Neural-network predictions for materials that may not exist (not simulated directly)

ML-HSE06+D3 predicts that GaBe₂CuTe₄ [I4̄2m, No. 121] has a total (electronic + ionic) dielectric constant of 9. ML-r²SCAN gives ScLaOSe₂ [P1̄, No. 2] a total (electronic + ionic) dielectric constant of 20. ML-r²SCAN and r²SCAN+rVV10 gives ordered Rb₀.₅Li₀.₅Br [P4/nmm, No. 129] a total (electronic + ionic) dielectric constant of 6.5. ML-r²SCAN gives NiLi₂FrO₃ [P1̄, No. 2] a total (electronic + ionic) dielectric constant of 10. ML-r²SCAN gives WMgSrCaO₆ [F4̄3m, No. 216] a total (electronic + ionic) dielectric constant of 31. ML-r²SCAN gives CaMgZr2O6 [P-1] a total (electronic + ionic) dielectric constant of 15. ML-r²SCAN predicts that ordered CuIn₀.₅Ga₀.₅O₂ [P3̄m1, No. 164] has a total (electronic + ionic) dielectric constant of 10. ML-r²SCAN predicts that ordered Cs₀.₅Li₀.₅LaO₂ [Cmcm, No. 63] has a total (electronic + ionic) dielectric constant of 19. ML-r²SCAN and r²SCAN+rVV10 predicts that Ag₇Nb₇YRb₁₄SbSe₃₂ [I222, No. 23] has a total (electronic + ionic) dielectric constant of 8. ML-r²SCAN gives Sr₅V₃O₁₂Cl (strontium chlorovanadate) [P4₂/mmc, No. 131] a total (electronic + ionic) dielectric constant of 11. ML-r²SCANh predicts that V₇Ti₁₆CuO₄₀ [P1̄, No. 2] has a total (electronic + ionic) dielectric constant of 27. ML-r²SCAN and r²SCAN+rVV10 gives InCaAgSe₃ [Cm, No. 8] a total (electronic + ionic) dielectric constant of 10. ML-r²SCAN+U and HSE06 gives BaPm2F8 [C2/m] a total (electronic + ionic) dielectric constant of 10. ML-r²SCAN+U and HSE06 gives MoBa₂O₅ [P6₃/mcm, No. 193] a total (electronic + ionic) dielectric constant of 21. ML-r²SCAN+U and HSE06 gives Cu₂CaO₄ [Pmna, No. 53] a total (electronic + ionic) dielectric constant of 9. ML-r²SCAN+U and HSE06 predicts that Ba2Cr(BO3)2 [C2/m] has a total (electronic + ionic) dielectric constant of 11. ML-r²SCAN and HSE06 predicts that CuNaPO₄ [Cmce, No. 64] has a total (electronic + ionic) dielectric constant of 7. ML-r²SCAN0 predicts that In₃La₉SiO₂₀ [C2/m, No. 12] has a total (electronic + ionic) dielectric constant of 18. ML-r²SCAN gives NaCaO₂H [P2₁, No. 4] a total (electronic + ionic) dielectric constant of 10. ML-r²SCAN and r²SCAN+rVV10 predicts that Sr₂₄TeSe₁₆S₇ [P1̄, No. 2] has a total (electronic + ionic) dielectric constant of 11. ML-r²SCAN+U+rVV10 and HSE06 gives MnK₄Br₆ [R3̄c, No. 167] a total (electronic + ionic) dielectric constant of 6.1. ML-r²SCAN predicts that Li₈SiO₆ (octalithium silicate) [P6₃cm, No. 185] has a total (electronic + ionic) dielectric constant of 7. ML-r²SCAN and HSE06 predicts that CaBa₂H₆ [Cmce, No. 64] has a total (electronic + ionic) dielectric constant of 12. ML-r²SCAN+U and HSE06 predicts that AlSc₄FeCu₂O₁₀ [P6̄m2, No. 187] has a total (electronic + ionic) dielectric constant of 14.